Estimates, from a fitted model

Table. ML-estimated bandgap [eV].
Ag2ZnGeSe4: 1.6
KLaMo2O8: 4.0
Ag5AsS4: 1.5
Sr2SbAsS0.05Se4.95: 1.3
Ho2Nb0.1Ta1.9O7: 1.7
ZnCuGeSe3: 1.4
NaZrCuSe3: 1.0
BSeCl (space group No. 186): 3.4
VFe24O41: 2.2
Ti2CuO5: 2.3
Bi0.54Sb1.46Te2S: 0.33
SrLa0.95Bi0.05AgTe3: 1.5
YTa0.95Zr0.05O4: 5.0
Ge0.2Sn0.8O2: 3.8
ZnLi2SiSe4: 3.1
Cs2ZnCl3.4Br0.6: 6.0
Ba2.91Cu0.09YScS6 (space group No. 167): 2.4
In0.204Ga0.796Sb0.51As0.49: 0.61
Sm2Re0.9Ti0.1O5: 1.3
K5SnP3S12: 2.7
Bi2Te0.05S2.95: 1.2
TlSb2AsP2Se9: 1.5
Zr0.89Hf0.11S2: 1.8
Cu2S3Te: 1.3